Values estimated by a neural network for real and hypothetical materials (not first-principles results).

Calculations on a neutral Ag vacancy in triclinic Ag6Pt5 [P1] (Ag-rich) with ML-r2SCAN yield a defect formation enthalpy ΔH_f of 0.75 eV. Calculations on amorphous (MgO)0.71(TeO2)0.15(HfO2)0.14 with ML-r2SCAN (remark: a learned potential made the glass) yield an ε_s of 13.1.